Surrogate-model predictions for known or invented materials:

cubic LaCd(100) grown on cubic BAs(110) by ML-r2SCAN+rVV10 (remark: this method failed a lab check) → work of separation 2.4 J/m²
amorphous SiO2/HfO2 with an oxide layer of 75% C and 25% Sc by ML-r2SCAN (remark: a learned potential made the glass; this method failed a lab check; the HfO2 is largely crystalline) → threshold shift -0.46 V
orthorhombic Y₃RuSb₄ (Pbcm), single Y ↔ Ru site swap, charge: 0 by ML-r2SCAN → energy to exchange two nearby atoms 2.6 eV
monoclinic BaMo₂O₂(P₂O₇)₂ (P2₁/c) by ML-HSE06 → electronic permittivity 3.0